{"compound": "ThPa3Tl3PtO13", "space_group": "#65", "method": "ML-r2SCAN, quasi-harmonic to first order", "mean linear thermal expansion at 300 K by r2SCAN [10⁻⁶/K]": 6.4}
{"compound": "Y2Rh5B4", "space_group": "#69", "method": "ML-r2SCAN", "mean linear thermal expansion at 300 K [ppm/K]": 7.8}
{"compound": "Y5Sc3As8", "space_group": "#166", "method": "ML-r2SCAN+rVV10", "mean linear thermal expansion at 300 K [ppm/K]": 10.0}
{"compound": "Nb3TaN4", "space_group": "#194", "method": "ML-r2SCAN, quasi-harmonic to first order", "mean linear thermal expansion at 300 K by r2SCAN [10⁻⁶/K]": 5.0}
{"compound": "P", "space_group": "#225", "method": "ML-r2SCAN", "mean linear thermal expansion at 300 K [ppm/K]": 14.7}
{"compound": "Zr4Co4Si7", "space_group": "#139", "method": "ML-r2SCAN, quasi-harmonic to first order", "mean linear thermal expansion at 300 K by r2SCAN [10⁻⁶/K]": 8.0}
{"compound": "Ge4Te2SeS", "space_group": "#42", "method": "ML-r2SCAN+rVV10, quasi-harmonic to first order", "mean linear thermal expansion at 300 K by r2SCAN [10⁻⁶/K]": 15.3}
{"compound": "Sn2Sb2O7", "space_group": "#46", "method": "ML-r2SCAN, quasi-harmonic to first order", "mean linear thermal expansion at 300 K by r2SCAN [10⁻⁶/K]": 5.6}
{"compound": "In3AlSb4", "space_group": "#38", "method": "ML-r2SCAN+rVV10", "mean linear thermal expansion at 300 K [ppm/K]": 5.2}
{"compound": "Na2UTiN4", "space_group": "#10", "method": "ML-r2SCAN, quasi-harmonic to first order", "mean linear thermal expansion at 300 K by r2SCAN [10⁻⁶/K]": 14.7}
{"compound": "Zr2AlC", "space_group": "P63/mmc", "method": "ML-r2SCAN", "mean linear thermal expansion at 300 K [ppm/K]": 6.8}
{"compound": "Y6Cu2Ni14Bi3S44", "space_group": "Imm2", "method": "ML-r2SCAN, quasi-harmonic to first order", "mean linear thermal expansion at 300 K by r2SCAN [10⁻⁶/K]": 9.1}
{"compound": "CsMn7Cu63", "space_group": "I4/mmm", "method": "ML-r2SCAN, quasi-harmonic to first order", "mean linear thermal expansion at 300 K by r2SCAN [10⁻⁶/K]": 16.2}
{"compound": "Se2Rh5PtB", "space_group": "#123", "method": "ML-r2SCAN, quasi-harmonic to first order", "mean linear thermal expansion at 300 K by r2SCAN [10⁻⁶/K]": 10.2}
{"compound": "Al2B", "space_group": "I4/m", "method": "ML-r2SCAN, quasi-harmonic to first order", "mean linear thermal expansion at 300 K by r2SCAN [10⁻⁶/K]": 12.4}
{"compound": "Mg4ReTc3N8", "space_group": "#227", "method": "ML-r2SCAN, quasi-harmonic to first order", "mean linear thermal expansion at 300 K by r2SCAN [10⁻⁶/K]": 7.3}
{"compound": "C3H9IN6O", "space_group": "#2", "method": "ML-r2SCAN+rVV10, quasi-harmonic to first order", "mean linear thermal expansion at 300 K by r2SCAN [10⁻⁶/K]": 23.6}
{"compound": "LaPt4GaAl2", "space_group": "#189", "method": "ML-r2SCAN, quasi-harmonic to first order", "mean linear thermal expansion at 300 K by r2SCAN [10⁻⁶/K]": 10.3}
{"compound": "Mo3O3N2", "space_group": "#63", "method": "ML-r2SCAN, quasi-harmonic to first order", "mean linear thermal expansion at 300 K by r2SCAN [10⁻⁶/K]": 3.9}
{"compound": "KGdSiO4", "space_group": "#62", "method": "ML-r2SCAN, quasi-harmonic to first order", "mean linear thermal expansion at 300 K by r2SCAN [10⁻⁶/K]": 9.9}
{"compound": "CdSiSe2S", "space_group": "#20", "method": "ML-r2SCAN, quasi-harmonic to first order", "mean linear thermal expansion at 300 K by r2SCAN [10⁻⁶/K]": 8.8}
{"compound": "Rh3P", "space_group": "#82", "method": "ML-r2SCAN", "mean linear thermal expansion at 300 K [ppm/K]": 8.7}
{"compound": "CaY2Te6", "space_group": "#141", "method": "ML-r2SCAN, quasi-harmonic to first order", "mean linear thermal expansion at 300 K by r2SCAN [10⁻⁶/K]": 17.1}
{"compound": "CrSi", "space_group": "Pnma", "method": "ML-r2SCAN, quasi-harmonic to first order", "mean linear thermal expansion at 300 K by r2SCAN [10⁻⁶/K]": 10.0}
{"compound": "CaSn7Pt8", "space_group": "#162", "method": "ML-r2SCAN", "mean linear thermal expansion at 300 K [ppm/K]": 11.1}
{"compound": "Mg3Be2Ge5P10", "space_group": "#122", "method": "ML-r2SCAN, quasi-harmonic to first order", "mean linear thermal expansion at 300 K by r2SCAN [10⁻⁶/K]": 4.9}
{"compound": "Sc8P3OS3", "space_group": "#166", "method": "ML-r2SCAN, quasi-harmonic to first order", "mean linear thermal expansion at 300 K by r2SCAN [10⁻⁶/K]": 10.6}
{"compound": "PtCu6", "space_group": "#166", "method": "ML-r2SCAN, quasi-harmonic to first order", "mean linear thermal expansion at 300 K by r2SCAN [10⁻⁶/K]": 13.6}
{"compound": "K2SbAsS4", "space_group": "#146", "method": "ML-r2SCAN, quasi-harmonic to first order", "mean linear thermal expansion at 300 K by r2SCAN [10⁻⁶/K]": 26.4}
{"compound": "RbScTeMoO8", "space_group": "#54", "method": "ML-r2SCAN, quasi-harmonic to first order", "mean linear thermal expansion at 300 K by r2SCAN [10⁻⁶/K]": 11.4}
{"compound": "Sr8ThSbPd2N2", "space_group": "#139", "method": "ML-r2SCAN", "mean linear thermal expansion at 300 K [ppm/K]": 13.9}
{"compound": "Mg16BeTe5Se12", "space_group": "#160", "method": "ML-r2SCAN, quasi-harmonic to first order", "mean linear thermal expansion at 300 K by r2SCAN [10⁻⁶/K]": 5.7}